Output of a DFT surrogate for possibly hypothetical materials

monoclinic H7N3OTe6 (C2/c) was studied in ML-DFT-HSE06, where its estimated electronic band gap E_g with SOC included equals 0.72 eV.

trigonal AgLa2Ru4Sn3 (P31m) was studied in ML-DFT-r2SCAN, where its estimated electronic band gap E_g with SOC included equals 0.00 eV.